Per our discussion, IrSi2 has an ML-estimated lattice thermal conductivity of 11 W/m·K.